At the ML-r2SCAN+rVV10 level, a film of Bi(0001) on CoO-terminated PtCoO2(01−11) shows an interfacial distance of 1.7 Å.
According to ML-r2SCAN+rVV10, Zn(0001) on PtCoO2(11−20) (delafossite structure) has an interfacial distance of 2.0 Å.